Predictions of a model fitted to DFT for possibly hypothetical materials (not calculations).

ML-HSE06 predicts that the point defect V_As in As₅B₁₁ (Cm, #8) (remark: further charges may be stable) has an acceptor level (−/0) above Ev of 1.44 eV.
ML-r2SCAN with HSE06 band edges gives the point defect Si_B in KBH₄ (P4₂/nmc, #137) (remark: further charges may be stable) an acceptor level (−/0) above Ev of 5.52 eV.
ML-r2SCAN+rVV10 with HSE06 band edges predicts that the point defect Sb_Te in Nb₂SiTe₄ (P2₁/c, #14) (remark: further charges may be stable) has an acceptor level (−/0) above Ev of 0.06 eV.
ML-r2SCAN with HSE06 band edges predicts that interstitial F in SnPb2F8 (Cm) (remark: further charges may be stable) has an acceptor level (−/0) above Ev of 1.44 eV.
ML-DD-RSH-CAM gives the point defect Co_In in InBO₃ (R-3c, #167) (remark: further charges may be stable) an acceptor level (−/0) above Ev of 2.98 eV.
ML-HSE06 predicts that the point defect Ni_Mo in Al₂MoO₆ (P4₂/mnm, #136) (remark: further charges may be stable) has an acceptor level (−/0) above Ev of 0.33 eV.
ML-HSE06 predicts that the point defect Ru_Au in Au₂(SeO₃)₂(SeO₄) (Cmc2₁, #36) (remark: further charges may be stable) has an acceptor level (−/0) above Ev of 2.57 eV.
ML-r2SCAN with HSE06 band edges predicts that Ge on Sc's site in Sc3CuGeS7 (Cm) (remark: further charges may be stable) has an acceptor level (−/0) above Ev of 0.80 eV.
ML-HSE06 predicts that the point defect V_F in SmZrF₇ (P2₁, #4) (remark: further charges may be stable; 4f levels left out) has an acceptor level (−/0) above Ev of 8.10 eV.
ML-HSE06 predicts that the point defect Nb_W in WSCl₄ (I4, #79) (remark: further charges may be stable) has an acceptor level (−/0) above Ev of 1.29 eV.
ML-r2SCAN with HSE06 band edges predicts that the point defect N_O in AgAlO₂ (R-3m, #166) (remark: further charges may be stable) has an acceptor level (−/0) above Ev of 1.10 eV.
ML-DD-RSH-CAM predicts that the point defect Ti_Ca in Ca₂Ti₅O₁₂ (P-1, #2) (remark: further charges may be stable) has an acceptor level (−/0) above Ev of 5.03 eV.
ML-HSE06 predicts that the point defect Zr_Mg in MgZrS₂ (P6₃/mmc, #194) (remark: further charges may be stable) has an acceptor level (−/0) above Ev of 1.01 eV.
ML-r2SCAN+rVV10 with HSE06 band edges predicts that the point defect V_S in AgAlTeS (Cc, #9) (remark: further charges may be stable) has an acceptor level (−/0) above Ev of 1.87 eV.
ML-HSE06 gives Al on Ge's site in Ca3Ge2 (P43212) (remark: further charges may be stable) an acceptor level (−/0) above Ev of 0.31 eV.
ML-r2SCAN with HSE06 band edges gives the point defect Sn_Sb in Sr₃Ga₃SbSi₂O₁₄ (P321, #150) (remark: further charges may be stable) an acceptor level (−/0) above Ev of 1.61 eV.
ML-DD-RSH-CAM gives the point defect Li_Ca in CaB₄S₇ (Pmn2₁, #31) (remark: further charges may be stable) an acceptor level (−/0) above Ev of 0.58 eV.
ML-r2SCAN with HSE06 band edges gives P on Al's site in Al16Hf7PO39N (P1) (remark: further charges may be stable) an acceptor level (−/0) above Ev of 4.54 eV.
ML-HSE06 gives Ga vacancy in Ag2AlGaS4 (I-4) (remark: further charges may be stable) an acceptor level (−/0) above Ev of 1.03 eV.
ML-HSE06 predicts that the point defect In_Ti in TiO₂ (Pbca, #61) (remark: further charges may be stable) has an acceptor level (−/0) above Ev of 0.55 eV.
ML-r2SCAN with HSE06 band edges predicts that the point defect Nᵢ in CeAcBeN₃ (P2₁/m, #11) (remark: further charges may be stable) has an acceptor level (−/0) above Ev of 1.04 eV.
ML-DD-RSH-CAM predicts that the point defect V_Ba in Ba₃₁YO₃₁N (R3m, #160) (remark: further charges may be stable) has an acceptor level (−/0) above Ev of 1.18 eV.
ML-HSE06 gives the point defect La_Sr in Sr₄RhTaO₈ (Cmmm, #65) (remark: further charges may be stable) an acceptor level (−/0) above Ev of 3.13 eV.
ML-HSE06 gives the point defect Al_B in BN (P6₃/mmc, #194) (remark: further charges may be stable) an acceptor level (−/0) above Ev of 5.00 eV.
ML-DD-RSH-CAM predicts that the point defect N_O in LiCuO (I4/mmm, #139) (remark: further charges may be stable) has an acceptor level (−/0) above Ev of 1.78 eV.
ML-HSE06 predicts that Na vacancy in NaAgS (P-43m) (remark: further charges may be stable) has an acceptor level (−/0) above Ev of 0.11 eV.
ML-HSE06 gives the point defect Si_P in ZnP₂ (P2₁/c, #14) (remark: further charges may be stable) an acceptor level (−/0) above Ev of 0.82 eV.
ML-r2SCAN with HSE06 band edges predicts that the point defect N_O in Na₄GeO₄ (P-1, #2) (remark: further charges may be stable) has an acceptor level (−/0) above Ev of 3.22 eV.
ML-r2SCAN with HSE06 band edges gives the point defect Lu_K in K₂MgH₄ (I4/mmm, #139) (remark: further charges may be stable) an acceptor level (−/0) above Ev of 4.50 eV.
ML-HSE06 predicts that the point defect P_Se in BaSe₃ (P-42₁m, #113) (remark: further charges may be stable) has an acceptor level (−/0) above Ev of 0.89 eV.
ML-r2SCAN with HSE06 band edges predicts that Rb on Sr's site in Sr2Sn (Pnma) (remark: further charges may be stable) has an acceptor level (−/0) above Ev of 0.00 eV.
ML-HSE06 gives K on Ba's site in BaMo4O8(PO4)2 (I-42m) (remark: further charges may be stable) an acceptor level (−/0) above Ev of 1.06 eV.